Output of a DFT surrogate (not first-principles results)

## C$_{26}$H$_{36}$Zn$_2$N$_2$S$_6$ (P$\bar{1}$)
ML-r²SCAN+rVV10 results
crystal binding energy relative to isolated atoms: 4.5 eV/atom